Machine-learning estimates, not calculations

crystal, space group, case, method, remark, result
wurtzite GaN, -, W_Ga substitutional defect next to the Lu-on-Ga substitution, ML-estimated HSE06, shallow levels aren't counted, energy of the +3/+2 transition below the conduction band bottom 1.99 eV
Si, Fd-3m, "substitutional Cd on the Si sublattice diffusing with a Si vacancy [+2], diamond-cubic", ML-estimated r2SCAN, -, rate-limiting migration barrier 1.52 eV
tetragonal SrTiO3, I4/mcm, nearest-neighbour configuration of one F atom in place of a host O atom and F occupying one O site, ML-estimated HSE06, -, binding energy associated with F_O(+1) + F_O(+1) → F_O–F_O(+2) -0.15 eV
monoclinic ZrO2, P21/c, In on Zr's site next to Li on Zr's site, ML-estimated HSE06, shallow levels aren't counted, (+1/0) level measured from the valence band maximum 0.6 eV
monoclinic HfO2, -, lithium replacing a hafnium atom next to an Y_Hf substitution, surrogate HSE06, shallow levels aren't counted, transition level above valence band (-1/-2) 1.4 eV
C, Fd-3m, complex of Si on the C sublattice and an interstitial Ni atom at nearest-neighbour separation, ML-estimated HSE06, shallow levels aren't counted, (0/-1) level measured from the valence band maximum 4.36 eV
zinc-blende GaP, -, nearest-neighbor pair of F in place of one P atom and a F_P substitution, ML-estimated HSE06, shallow levels aren't counted, ε(0/-1) measured down from the conduction band edge 0.25 eV
CdTe, -, pair made of the vanadium interstitial and scandium incorporated on the cadmium sublattice, estimated HSE06, -, "binding energy (Fermi energy at mid-gap, energy released on pairing) -0.14 eV"
bixbyite In2O3, -, nitrogen interstitial beside a Si_In substitution, surrogate HSE06, shallow levels aren't counted, thermodynamic +1/0 level above the valence band 1.89 eV
zincite (ZnO), -, substitutional Sn on the Zn site as a nearest neighbour of one S atom in place of a host O atom, ML-estimated HSE06, -, binding energy of the +1 complex -0.08 eV
β-Si3N4, -, "Ta_i, q = +1", ML-r2SCAN, -, kinetic barrier to long-range diffusion 0.95 eV
β-Ga2O3, -, "Ca substituting for Ga paired with an extra, interstitial F atom", ML-estimated HSE06, shallow levels aren't counted, 0/-1 ionization level above the VBM 1.23 eV
bixbyite Sc2O3, -, Fe substituting for Sc paired with O on the Sc sublattice at nearest-neighbour distance, estimated HSE06, shallow levels aren't counted, ε(-2/-4) above the valence band maximum 4.33 eV
anatase TiO2, I41/amd, Fe_Ti-In_Ti complex, ML-estimated HSE06, shallow levels aren't counted, charge transition level (-2/-3) below the conduction band minimum 0.05 eV
"Hf0.5Zr0.5O2 in hafnia's polar orthorhombic form, with Hf and Zr in alternate (001) planes", -, B_Zr-V_Hf pair, ML-estimated HSE06, shallow levels aren't counted, transition level for -1/-2 relative to the VBM 1.82 eV
θ-Al2O3, -, Se on O's site next to Ti on Al's site, ML-predicted HSE06, shallow levels aren't counted, +1/0 ionization level above the VBM 3.69 eV
InGaZnO4, P2/m, "boron atom occupying a gallium site paired with a N_O substitution, an ordered alloy", estimated HSE06, -, binding energy (positive if they attract) (B_Ga(0) + N_O(-1) → B_Ga–N_O(-1)) 0.08 eV
α-quartz SiO2, -, Se occupying one O site and one N atom in place of a host O atom on neighbouring sites, surrogate HSE06, -, binding energy when E_F lies at mid-gap 0.22 eV
4H-SiC, -, Si at a site normally held by C next to the Mn_i defect, estimated HSE06, shallow levels aren't counted, location of ε(+2/+1) above the valence band edge 1.31 eV
zinc-blende ZnTe, -, Hf on the Zn sublattice adjacent to a single I atom replacing Te, surrogate HSE06, -, binding energy in the neutral charge state 0.4 eV
CaF2, Fm-3m, "Nb_Ca–V_Ca complex in the +1 charge state, fluorite-type", estimated r2SCAN, -, migration barrier 2.69 eV
bulk 2H-MoS2, -, complex of B at a Mo site and an O_i interstitial, ML-estimated HSE06, shallow levels aren't counted, location of ε(0/-1) above the valence band edge 0.32 eV
"SiGe, ordered as zinc blende (the real alloy is random)", -, nearest-neighbor pair of a vacancy on the Si site and Zn at a Si site, ML-HSE06, shallow levels aren't counted, transition level for 0/-1 relative to the VBM 0.31 eV
wurtzite BeO, -, first-neighbour pair formed by Y substituting for Be and Br at a site normally held by O, ML-HSE06, -, fixed-charge binding energy (q = 0) 2.12 eV
wurtzite AlN, -, Zn_Al substitutional defect paired with Ta substituting for Al at nearest-neighbour distance, estimated HSE06, -, "complex binding energy, Ta_Al(+1) + Zn_Al(-1) → Ta_Al–Zn_Al(0) 0.7 eV"
bixbyite Y2O3, -, complex of substitutional Al on the Y sublattice and interstitial K, ML-predicted HSE06, shallow levels aren't counted, thermodynamic charge transition level (0/-1) from the valence band 5.44 eV
Cu2O, Pn-3m, "In interstitial, q = +1, cuprite", estimated r2SCAN, -, migration barrier 0.32 eV
hexagonal La2O3, -, F on O's site next to interstitial K, ML-predicted HSE06, shallow levels aren't counted, energy of the +2/0 transition above the valence band top 4.76 eV
"In0.5Ga0.5As, with In and Ga in alternate (001) planes (the real alloy is mostly random)", -, Cl on As's site next to Mo on Ga's site, ML-predicted HSE06, -, energy released by the reaction Cl_As(0) + Mo_Ga(0) → Cl_As–Mo_Ga(0) 0.63 eV
diamond-cubic Ge, Fd-3m, "vanadium (V, which isn't a vacancy) on Ge's site next to interstitial H", estimated HSE06, -, "pair binding energy (vanadium_Ge′ + H_i• -> (vanadium_Ge-H_i)×, positive if bound) 1.19 eV"
HfSiO4, I41/amd, Mg_Si-Te_O pair, surrogate HSE06, -, binding energy (positive if they attract) (Mg_Si(0) + Te_O(+3) → Mg_Si–Te_O(+3)) 5.21 eV
Si2N2O, -, "C substituting N and migrating via a N vacancy [0], orthorhombic", surrogate r2SCAN, -, migration barrier 4.6 eV